# Output of a DFT surrogate for materials that may not exist (not simulated directly)

ML-r2SCAN meta-GGA gives Sc5AuGa4 (space group #123) a K0 of 89 GPa.
ML-r2SCAN meta-GGA predicts that RbGa3Zr4B12O2 (space group #187) has a K0 of 135 GPa.